Compound, Space group, Functional, Predicted band gap [eV]
Mg₃Ir₃PdRu, P6₃/mmc, ML-rev-vdW-DF2, 0.00
Si₁₆H₁₃FO₃S, P-1, ML-r2SCAN+rVV10, 2.38